Estimated by a model fitted to DFT

* I4/mcm Ta2Si(101) on P-6m2 MoC(10-10): surrogate r2SCAN+rVV10 W_sep 4.7 J m⁻²
* trigonal Ti₆O(101̄0) grown on orthorhombic CsCuO(100): surrogate r2SCAN+rVV10 (remark: this method failed a lab check: work of separation) W_sep 2.1 J m⁻²
* cubic LaMg₂(100) grown on rhombohedral LiPb(101̄1): surrogate r2SCAN+rVV10 W_sep 1.7 J m⁻²
* cubic LiCl(100) grown on tetragonal Bi₂O₂Te(112): surrogate r2SCAN+rVV10 W_sep 0.3 J m⁻²
* P-3m1 BaMg2Bi2(10-11) on Pnma NdScO3(001): surrogate r2SCAN+rVV10 W_sep 1 J m⁻²
* P63/mmc C(0001) on F-43m InP(111)A: surrogate r2SCAN+rVV10 (remark: this method failed a lab check: work of separation) W_sep 0.3 J m⁻²
* hexagonal LaSeF(101̄0) grown on trigonal CaMg₂N₂(0001): surrogate r2SCAN+rVV10 W_sep 0.5 J m⁻²
* tetragonal ZnF₂(100) grown on cubic TlBr(110): surrogate r2SCAN+rVV10 W_sep 0.4 J m⁻²
* trigonal Ti₆O(101̄0) grown on cubic Li(100): surrogate r2SCAN+rVV10 W_sep 1.9 J m⁻²
* hexagonal BaAg₅(101̄0) grown on tetragonal BaTe₂(100): surrogate r2SCAN+rVV10 (remark: this method failed a lab check: work of separation) W_sep 1.6 J m⁻²
* I4/mcm Mo5Si3(100) on Pm-3m LaPb3(100): surrogate r2SCAN+rVV10 W_sep 2.5 J m⁻²
* Fm-3m CeO2(111) on R-3m Ca2AsI(0001): surrogate r2SCAN+rVV10 W_sep 0.2 J m⁻²
* cubic Ni(110) grown on cubic Si(111): surrogate r2SCAN+rVV10 (remark: this method failed a lab check: work of separation) W_sep 4.4 J m⁻²
* P-3m1 TiTe2(0001) on Fm-3m LuS(100): surrogate r2SCAN+rVV10 W_sep 1 J m⁻²
* cubic NdZn(110) grown on hexagonal BeO(101̄0): surrogate r2SCAN+rVV10 (remark: this method failed a lab check: work of separation) W_sep 1 J m⁻²
* hexagonal MoC(101̄0) grown on cubic Na₃OCl(100): surrogate r2SCAN+rVV10 (remark: this method failed a lab check: work of separation) W_sep 1.6 J m⁻²
* cubic Cs₂PtCl₆(111) grown on hexagonal InN(0001)B: surrogate r2SCAN+rVV10 W_sep 0.7 J m⁻²
* orthorhombic YGe(001) grown on tetragonal Ti₃Ge(110): surrogate r2SCAN+rVV10 W_sep 2.1 J m⁻²
* rhombohedral PtCoO₂(0001) grown on rhombohedral LiPb(101̄1): surrogate r2SCAN+rVV10 W_sep 3.9 J m⁻²
* trigonal IrGe₄(101̄1) grown on cubic CoSi₂(111): surrogate r2SCAN+rVV10 W_sep 2.3 J m⁻²
* tetragonal CoSn₂(100) grown on tetragonal SrCu₂O₂(100): surrogate r2SCAN+rVV10 (remark: this method failed a lab check: work of separation) W_sep 1.1 J m⁻²
* tetragonal NbP(001) grown on cubic ZrN(100): surrogate r2SCAN+rVV10 W_sep 5 J m⁻²
* cubic Al(100) grown on orthorhombic Bi₂TeO₅(100): surrogate r2SCAN+rVV10 (remark: this method failed a lab check: work of separation) W_sep 0.8 J m⁻²
* Cu(001) deposited on Li₂CO₃(001) (zabuyelite structure): surrogate r2SCAN+rVV10 (remark: this method failed a lab check: a work of adhesion's change between two substrates) W_sep 0.5 J m⁻²